Machine-learning estimates for known or invented materials (not calculations)

a-ZnO–Al2O3–Bi2O3 (68.4 mol% ZnO, 18.4 mol% Al2O3, 13.2 mol% Bi2O3)
functional: ML-r2SCAN+rVV10
remark: a learned potential made the glass
elastic modulus: 80 GPa

Co48Si23C (101) (No. 6)
functional: ML-r²SCAN
surface energy: 2.18 J/m2

AgTc on amorphous SiO2
functional: ML-r²SCAN
remark: a learned potential made the glass
unrelaxed interfacial separation energy per unit area: 0.25 J/m2

intermetallic PtMg (0001) (No. 164)
functional: ML-RPBE
E_ad of O using RPBE: 0.62 eV

a-Ga2O3–GeO2–WO3–SnO2 (52.7 mol% Ga2O3, 22.9 mol% GeO2, 18.3 mol% WO3, 6.1 mol% SnO2)
functional: ML-r2SCAN+rVV10
remark: a learned potential made the glass
elastic modulus: 84 GPa

intermetallic CaV (110) (No. 221)
functional: ML-r²SCAN
work function: 2.91 eV

YNi/aluminum nitride (10-10) stack
functional: ML-r2SCAN with HSE06 band edges
remark: this method failed a lab check
electron Schottky barrier: 2.62 eV

elemental silver (No. 194), isolated Mn solute atom
functional: ML-r²SCAN
solution enthalpy referenced to the pure solute element: 0.23 eV